Machine-learning estimates, not calculations

Task: estimate the ML-predicted r2SCAN+rVV10 result for hexagonal Dy(10-11) deposited on rhombohedral LiRhO2(0001) (remark: this method failed a lab check: work of separation).
Answer: interfacial work of separation 2.6 J/m²

Q: What does ML-predicted r2SCAN+rVV10 give for P6/mmm YGa2(0001) on P63/mmc Zr(0001)?
A: The interfacial work of separation is 3.1 J/m².

Q: What does ML-predicted r2SCAN+rVV10 give for monoclinic Ir4Si5(100) deposited on orthorhombic SrGd2O4(100) (remark: this method failed a lab check: work of separation)?
A: The interfacial work of separation is 1.5 J/m².

Q: What does ML-predicted r2SCAN+rVV10 give for cubic LaSn3(100) deposited on hexagonal PtSn(10-10)?
A: The interfacial work of separation is 1.5 J/m².

Task: estimate the ML-predicted r2SCAN+rVV10 result for I-42m V3S(110) on Fm-3m LaMg3(110).
Answer: interfacial work of separation 2.2 J/m²

Task: estimate the ML-predicted r2SCAN+rVV10 result for rhombohedral NaN3(11-20) deposited on triclinic Ca2V2O7(001).
Answer: interfacial work of separation 0.5 J/m²

Q: What does ML-predicted r2SCAN+rVV10 give for cubic TbZn(110) deposited on monoclinic TaSe3(10-2)?
A: The interfacial work of separation is 1.9 J/m².

Task: estimate the ML-predicted r2SCAN+rVV10 result for monoclinic Ga2O3(100) deposited on monoclinic SrGa4O7(100).
Answer: interfacial work of separation 1.5 J/m²